Provenance: each value below was estimated by a machine-learned model emulating the named method, and none was calculated or measured. Some random noise has been added.

This section concerns C on O's site next to interstitial Ag in cubic Y2O3 (Ia-3), whose binding energy (positive if they attract) (between neutral defects) in ML-predicted DFT-HSE06 is about 4.49 eV.
In ML-predicted DFT-HSE06, the binding energy (positive if they attract) (between neutral defects) associated with Be on Zn's site next to Se on O's site in wurtzite ZnO (P63mc) is 0.70 eV.
The ML-predicted DFT-HSE06 data give the binding energy (positive if they attract) (between neutral defects) for the Fe(In)-V(In) associate in GaInO4Zn (No. 10, an ordered alloy) as 1.5 eV.
In the case of a complex of Cu at the Ga position and an interstitial Au atom in zinc-blende gallium phosphide, the binding energy (positive if they attract) (between neutral defects) from ML-predicted DFT-HSE06 is about 1.08 eV.
In the case of the Co interstitial neighboring Sb incorporated on the O sublattice in B1 MgO, the E_bind (neutral pair from neutral constituents, energy cost of separating the pair) from ML-predicted DFT-HSE06 is 5.8 eV.
ML-predicted DFT-HSE06 binding energy (positive if they attract) (between neutral defects) for a pair made of an interstitial Ti atom and an interstitial Nb atom (Tiᵢ–Nbᵢ) in ceria (CeO₂): 0.9 eV.
Result for the silicon–silicon complex (Si$_\text{O}$–Si$_\text{O}$) in rutile stannic oxide (P4$_{2}$/mnm, No. 136), ML-predicted DFT-HSE06 level, binding energy E$_{b}$ (neutral pair from neutral constituents, energy cost of separating the pair): -1.62 eV.
Evaluating the binding energy (neutral defects, positive means attraction) for the Be–Sc complex (Be_{C}–Scᵢ) in cubic diamond (C) with ML-predicted DFT-HSE06 gives 9.2 eV.
The table lists the ML-predicted DFT-HSE06 complex binding energy (neutral pair from neutral constituents, energy cost of separating the pair) for a Ti–Na defect pair (Ti(i)–Na(i)) in wurtzite ZnO as 0.7 eV.
